Estimates for ideal, clean interfaces

P63/mmc PdTe(10-10) on P42/mnm TaO2(110) by surrogate r2SCAN+rVV10 → work of separation 0.9 J/m²
orthorhombic Ta5B6 (010)/cubic PdCu3 (110) interface by surrogate r2SCAN+rVV10 → work of separation 3.81 J/m²
Pm-3m MgAu(110) on R3m MoS2(0001) by surrogate r2SCAN+rVV10 (remark: this method failed a lab check: work of separation) → work of separation 0.62 J/m²
bcc V (110)/orthorhombic Ag3AsS4 (110) interface by surrogate r2SCAN+rVV10 (remark: this method failed a lab check: work of separation) → work of separation 3.65 J/m²
Pt3Sn (111) bonded to Hf-ended HfB2 (0001) (aluminium diboride structure) by surrogate r2SCAN+rVV10 (remark: this method has passed no lab check, and failed one on pairs that react) → work of separation 5.07 J/m²
fcc Cu (100)/cubic Laves phase YNi2 (100) interface by surrogate r2SCAN+rVV10 → work of separation 3.54 J/m²
CuPd (110) bonded to NiSi (111) (MnP structure) by surrogate r2SCAN+rVV10 (remark: this method has passed no lab check, and failed one on pairs that react) → work of separation 3.54 J/m²
P63mc Ru7B3(11-20) on P63/mmc Mo2GaC(10-10) by surrogate r2SCAN+rVV10 → work of separation 3.91 J/m²
Al (111) bonded to In2O3 (0001) (corundum structure) by surrogate r2SCAN+rVV10 (remark: this method failed a lab check: a work of adhesion's change between two substrates) → work of separation 2.53 J/m²
delafossite PtCoO2 (01-12)/fcc Pb (100) interface by surrogate r2SCAN+rVV10 → work of separation 1.39 J/m²
rutile RuO2 (100)/cubic CoAl (110) interface by surrogate r2SCAN+rVV10 → work of separation 3.26 J/m²
cubic Ca (100)/hexagonal PbI2 (0001) [4H polytype] interface by surrogate r2SCAN+rVV10 (remark: this method failed a lab check: work of separation) → work of separation 1.07 J/m²